1. MnAs2O4 (P21/c), point defect As_Mn: ML-hybrid DFT (HSE06) (remark: further charges may be stable) transition level above valence band (0/-1) 2.80 eV
2. lithium silver aluminum sulfide (LiAg7Al8S16) (I-4), point defect Ni_Ag: ML-r²SCAN+rVV10 with HSE06 band edges (remark: further charges may be stable) transition level above valence band (0/-1) 2.83 eV
3. barium gallium tin hydride (BaGaSnH) (P3m1), point defect V_H: ML-hybrid DFT (HSE06) (remark: further charges may be stable) transition level above valence band (0/-1) 0.57 eV
4. sodium gallium phosphide (Na3GaP2) (P21/c), point defect V_P: ML-DD-RSH-CAM (remark: further charges may be stable) transition level above valence band (0/-1) 1.67 eV
5. BaCuScTe2Se (Cmcm), point defect N_Se: ML-hybrid DFT (HSE06) (remark: further charges may be stable) transition level above valence band (0/-1) 0.00 eV
6. C4H9N9O5 (P-1), point defect B_C: ML-hybrid DFT (HSE06) (remark: further charges may be stable) transition level above valence band (0/-1) 1.48 eV
7. Ge4Se3O (P-1), point defect N_Se: ML-hybrid DFT (HSE06) (remark: further charges may be stable) transition level above valence band (0/-1) 0.12 eV
8. Li4As6H3IO16 (C2), C on O's site: ML-DD-RSH-CAM (remark: further charges may be stable) transition level above valence band (0/-1) 2.78 eV
9. InGaSeS4 (Pbam), point defect Sb_S: ML-r²SCAN with HSE06 band edges (remark: further charges may be stable) transition level above valence band (0/-1) 1.20 eV
10. beryllium cadmium silver selenide (Be6Cd3Ag2Se10) (Cm), point defect Cd_Se: ML-r²SCAN with HSE06 band edges (remark: further charges may be stable) transition level above valence band (0/-1) 1.95 eV
11. Mo(LaO3)2 (P21/c), point defect V_O: ML-DD-RSH-CAM (remark: further charges may be stable) transition level above valence band (0/-1) 4.38 eV
12. Cd3Cr9TeS15 (Pm), As on Cr's site: ML-hybrid DFT (HSE06) (remark: further charges may be stable) transition level above valence band (0/-1) 1.18 eV
13. magnesium thioaluminate (Pnma), point defect N_S: ML-r²SCAN with HSE06 band edges (remark: further charges may be stable) transition level above valence band (0/-1) 0.87 eV
14. orthorhombic barium disilicate, point defect K_Ba: ML-r²SCAN with HSE06 band edges (remark: further charges may be stable) transition level above valence band (0/-1) 1.78 eV
15. Na7O2(PO4) (Pca21), Nb on P's site: ML-DD-RSH-CAM (remark: further charges may be stable) transition level above valence band (0/-1) 6.38 eV
16. ordered AgAlTe0.5Se1.5 (C2), point defect Mg_Al: ML-DD-RSH-CAM (remark: further charges may be stable) transition level above valence band (0/-1) 0.23 eV
17. calcium magnesium telluride (Ca5MgTe6) (C2/m), point defect Li_Ca: ML-r²SCAN+rVV10 with HSE06 band edges (remark: further charges may be stable) transition level above valence band (0/-1) 0.09 eV
18. CuGa3As2Te2 (P-4m2), Mg on Ga's site: ML-hybrid DFT (HSE06) (remark: further charges may be stable) transition level above valence band (0/-1) 0.05 eV
19. gallium aluminum oxide (GaAlO3) (R32), point defect Mg_Al: ML-r²SCAN with HSE06 band edges (remark: further charges may be stable) transition level above valence band (0/-1) 1.25 eV
20. BaF2 (Pnma), O on F's site: ML-hybrid DFT (HSE06) (remark: further charges may be stable) transition level above valence band (0/-1) 4.29 eV
21. calcium dysprosium scandium selenide (CaDyScSe4) (P2/m), point defect V_Se: ML-hybrid DFT (HSE06) (remark: further charges may be stable; 4f levels left out) transition level above valence band (0/-1) 2.05 eV
22. ordered Zn0.5Cd0.5Te (P-4m2), point defect Li_Zn: ML-r²SCAN+rVV10 with HSE06 band edges (remark: further charges may be stable) transition level above valence band (0/-1) 0.04 eV
23. ordered GeTe0.5Se0.5 (R3m), point defect N_Se: ML-hybrid DFT (HSE06) (remark: further charges may be stable) transition level above valence band (0/-1) 0.01 eV
24. lanthanum palladium oxide (La2Pd2O5) (P42/m), point defect H_i: ML-hybrid DFT (HSE06) (remark: further charges may be stable) transition level above valence band (0/-1) 2.44 eV